Machine-learning estimates, not calculations

Within surrogate r2SCAN, Be interstitial in the +2 charge state in diamond is found to have a diffusion barrier of 1.21 eV.
Hafnium migration by the interstitial mechanism in BAs in F-43m (zinc-blende, charge +4) was studied in ML-predicted r2SCAN, where its long-range migration barrier equals 2.7 eV.
Within ML-estimated r2SCAN, the +2 state of Ta interstitial in CaF2 (fluorite-type) is found to have a diffusion barrier of 2.23 eV.
Within ML-estimated r2SCAN, Cl substituting O and migrating via a O vacancy [-1] in La2O3 in P-3m1 (hexagonal) is found to have an energy barrier for diffusion (excluding formation) of 2.69 eV.
Cl_As with a neighbouring V_As carrying total charge -1 in AlAs (zinc-blende) was studied in ML-predicted r2SCAN, where its migration energy equals 2.79 eV.
Within estimated r2SCAN, substitutional Sc on the Ti sublattice diffusing with a Ti vacancy in TiN in Fm-3m (rock-salt) is found to have a migration barrier of 3.87 eV.
W atom at an interstitial site with charge +4 in rhombohedral LaAlO3 was studied in estimated r2SCAN, where its energy barrier for diffusion (excluding formation) equals 2.46 eV.
Ni interstitial with charge 0 in anatase TiO2 was studied in ML-r2SCAN, where its activation energy for migration equals 0.6 eV.
Within surrogate r2SCAN, Al_i [+1] in ZrO2 (monoclinic) is found to have a migration barrier of 2.5 eV.
C migration by the interstitial mechanism in ZnTe in F-43m (zinc-blende, charge -2) was studied in ML-r2SCAN, where its migration enthalpy equals 0.76 eV.
In(i) in charge state +3 in BeO (wurtzite) was studied in ML-estimated r2SCAN, where its migration energy equals 1.72 eV.
Within ML-r2SCAN, W migration by the vacancy mechanism in TaN in P-6m2 (WC-type, on N's site, paired with a vacancy of N) is found to have a migration energy of 4.88 eV.
Within ML-r2SCAN, Br(i) [-1] in ZnS (zinc-blende) is found to have a migration barrier of 0.63 eV.
Si on interstitial sites in the -2 charge state in InGaAs2 (ordered zinc-blende) was studied in estimated r2SCAN, where its migration barrier equals 0.79 eV.
La atom at an interstitial site, q = +3 in SiGe (ordered zinc-blende) was studied in ML-estimated r2SCAN, where its migration barrier equals 1.56 eV.
Within ML-predicted r2SCAN, Ta_Si + V_Si complex, q = -1 in 4H-SiC is found to have a migration barrier of 4.16 eV.